Estimates for ideal, clean interfaces

Compound, Functional, Remark, Ideal work of separation [J/m²]
AlSb(110) on Cu2CdSiTe4(110), ML-estimated r2SCAN+rVV10, -, 0.77
LuPd(110) on Ru(0001), ML-estimated r2SCAN+rVV10, -, 3.88
NdSb(100) on ZrIr3(100), ML-estimated r2SCAN+rVV10, -, 3.14
TaSi2(10-10) on IrO2(110), ML-estimated r2SCAN+rVV10, -, 3.87
Ru(0001) on ZnGa2O4(001) (spinel structure), ML-estimated r2SCAN+rVV10, this method failed a lab check: a work of adhesion's change between two substrates, 1.59
CuSe2(010) on LaCuOSe(100), ML-estimated r2SCAN+rVV10, this method failed a lab check: work of separation, 0.53
LuRh2(110) on Gd3GaO6(110), ML-estimated r2SCAN+rVV10, this method failed a lab check: work of separation, 2.1
AlB2(10-11) on Pt(100), ML-estimated r2SCAN+rVV10, -, 4.57
BiOI(001) on GeF2(100), ML-estimated r2SCAN+rVV10, -, 0.14
Tm(0001) on RuAs2(010), ML-estimated r2SCAN+rVV10, this method failed a lab check: work of separation, 3.48
I-42d AgAlTe2(110) on I-42d CdSnAs2(110), ML-estimated r2SCAN+rVV10, -, 1.05
ZrSiO4(100) on RbCaF3(110), ML-estimated r2SCAN+rVV10, -, 1.64
MoSi2(001) on Ti3Al(10-10), ML-estimated r2SCAN+rVV10, -, 4.23
AgAlSe2(103) on Ba2CaWO6(101), ML-estimated r2SCAN+rVV10, -, 0.87
film of Ce(001) on Mo-terminated CuAl2-type Mo2B(001), ML-estimated r2SCAN+rVV10, "this method has passed no lab check, and failed one on pairs that react", 3.7
MgBe2N2(0001) on SrCO3(001), ML-estimated r2SCAN+rVV10, -, 0.55